compound & space group & method & luminous transmittance of a 10 nm thick film [%] \\
\hline
Sr2Hf2Zr2Fe5Pt6 & I-4m2 & ML-DFT (r2SCAN) & 26 \\
La$_{4}$MgAl$_{2}$ & R$\bar{3}$m & ML-DFT (r2SCAN) & 22 \\
Ba2Ga & P63/mmc & ML-DFT (r2SCAN) & 34 \\
Ca$_{2}$NiRhN$_{2}$ & Pm & ML-DFT (r2SCAN) & 52 \\
Ca$_{2}$Ni$_{4}$RhSe$_{4}$ & P2 & ML-r2SCAN+rVV10 & 37 \\
Sc$_{3}$Ni$_{7}$Zn$_{2}$ & R$\bar{3}$m & ML-DFT (r2SCAN) & 25 \\
ZrRuPtIn & I$\bar{4}$m2 & ML-DFT (r2SCAN) & 20 \\
Pr$_{2}$Ta$_{3}$Nb$_{3}$Tc$_{6}$Ni$_{10}$ & P6$_{3}$/mmc & ML-DFT (r2SCAN) & 14 \\